Neural-network predictions for real and hypothetical materials

According to ML-r2SCAN, triclinic ZnPd7Au4 (space group #2) has a highest plasma frequency of 4.8 eV.
According to ML-r2SCAN, Ba4Rh3N5 (space group C2/m) has a mean interband ε2 from 800 to 2500 nm of 13.
At the ML-r2SCAN level, trigonal NiZn2F6 (space group #162) shows a vibrational free energy (200 K) of 37 meV/atom.
At the ML-r2SCAN+U+rVV10 shifted to the HSE06 gap level, CsCrSn2Cl8 (space group P-1) shows a refractive index at long wavelengths of 1.9.
At the ML-r2SCAN level, Mo2Tc2C (space group P31m) shows a states at the Fermi level of 0.65 per eV per atom.
At the ML-r2SCAN level, hexagonal Sr2AgAuP2 (space group #187) shows a permittivity at 633 nm (ε2) of 8.
According to ML-r2SCAN, hexagonal Sc3AlC2 (space group #194) has a vibrational free energy (1000 K) of -239 meV/atom.
According to ML-r2SCAN, tetragonal FeCo5Ni2 (space group #139) has a resistivity times mean free path of 8 ×10⁻¹⁶ Ω m².